formula	space group	functional	electrical resistivity at 300 K [uOhm cm]
GaBi17Pd	Cmm2	ML-DFT (r2SCAN)	96
cubic PdPtMg	F-43m	ML-DFT (r2SCAN)	7.6